Machine-learning estimates, not calculations

CdTe (F-43m), Zr migration by the vacancy mechanism, zinc-blende, on Cd's site, paired with a vacancy of Cd, charge 0 by ML-predicted HSE06 -> migration barrier 1.4 eV
Y2O3, P_i with charge -1, bixbyite by estimated r2SCAN -> migration barrier 1.39 eV